Estimates from a network trained on simulations for real and hypothetical materials (not simulated directly).

[ML-r2SCAN, quasi-harmonic to first order] ordered Ba1.5Sr1.5Ge2 in Amm2, No. 38: r2SCAN-calculated average linear thermal expansivity at T = 300 K = 16.7 ppm/°C
[ML-r2SCAN] barium tetragermanate (BaGe4O9) in P321, No. 150: average linear thermal expansion coefficient at 300 K = 5.4 ppm/°C
[ML-r2SCAN, quasi-harmonic to first order] V6Ge5 in Ibam, No. 72: r2SCAN-calculated average linear thermal expansivity at T = 300 K = 10.7 ppm/°C
[ML-r2SCAN, quasi-harmonic to first order] GaCr2O4 in Fd-3m, No. 227: r2SCAN-calculated average linear thermal expansivity at T = 300 K = 5.4 ppm/°C
[ML-r2SCAN+rVV10] As3Te4 in I-43d, No. 220: average linear thermal expansion coefficient at 300 K = 21.5 ppm/°C
[ML-r2SCAN, quasi-harmonic to first order] Nb12MoO33 in P1: r2SCAN-calculated average linear thermal expansivity at T = 300 K = 3.2 ppm/°C
[ML-r2SCAN, quasi-harmonic to first order] Mo4Cr4VAl3 in R-3m, No. 166: r2SCAN-calculated average linear thermal expansivity at T = 300 K = 8.0 ppm/°C
[ML-r2SCAN, quasi-harmonic to first order] SnGaNi in R-3m, No. 166: r2SCAN-calculated average linear thermal expansivity at T = 300 K = 15.2 ppm/°C
[ML-r2SCAN, quasi-harmonic to first order] Ca2Ga3Sb3Ir4O20 in P-1, No. 2: r2SCAN-calculated average linear thermal expansivity at T = 300 K = 5.5 ppm/°C
[ML-r2SCAN+rVV10] CeLiCsS3 in P21/m, No. 11: average linear thermal expansion coefficient at 300 K = 19.7 ppm/°C
[ML-r2SCAN, quasi-harmonic to first order] WZrHfO7 in Fdd2, No. 43: r2SCAN-calculated average linear thermal expansivity at T = 300 K = 3.9 ppm/°C
[ML-r2SCAN] MgLi4Si2 in R-3m, No. 166: average linear thermal expansion coefficient at 300 K = 26.9 ppm/°C
[ML-r2SCAN, quasi-harmonic to first order] WRh in Pmma: r2SCAN-calculated average linear thermal expansivity at T = 300 K = 6.6 ppm/°C
[ML-r2SCAN] Hf2Zr4TeC2 in I4: average linear thermal expansion coefficient at 300 K = 6.7 ppm/°C
[ML-r2SCAN+rVV10] CrMn3Sc2S7 in Ibam, No. 72: average linear thermal expansion coefficient at 300 K = 8.5 ppm/°C
[ML-r2SCAN] Sn3Ti5C in P63/mcm, No. 193: average linear thermal expansion coefficient at 300 K = 9.2 ppm/°C
[ML-r2SCAN, quasi-harmonic to first order] CuVSi2 in P4/nmm, No. 129: r2SCAN-calculated average linear thermal expansivity at T = 300 K = 10.0 ppm/°C
[ML-r2SCAN, quasi-harmonic to first order] InCd in P4/mmm, No. 123: r2SCAN-calculated average linear thermal expansivity at T = 300 K = 26.9 ppm/°C
[ML-r2SCAN, quasi-harmonic to first order] Mn2VSi2Ge6W in I-4c2, No. 120: r2SCAN-calculated average linear thermal expansivity at T = 300 K = 11.1 ppm/°C
[ML-r2SCAN, quasi-harmonic to first order] IrTiC2 in P4/nmm, No. 129: r2SCAN-calculated average linear thermal expansivity at T = 300 K = 6.9 ppm/°C
[ML-r2SCAN, quasi-harmonic to first order] Ca7GeH2 in Fm-3m: r2SCAN-calculated average linear thermal expansivity at T = 300 K = 18.4 ppm/°C
[ML-r2SCAN+rVV10, quasi-harmonic to first order] Tb2NiO4 in Fd-3m, No. 227: r2SCAN-calculated average linear thermal expansivity at T = 300 K = 6.5 ppm/°C
[ML-r2SCAN+rVV10, quasi-harmonic to first order] RuFe2Al9Li3 in P-3m1, No. 164: r2SCAN-calculated average linear thermal expansivity at T = 300 K = 13.2 ppm/°C
[ML-r2SCAN] CoN3 in P-6m2, No. 187: average linear thermal expansion coefficient at 300 K = 14.2 ppm/°C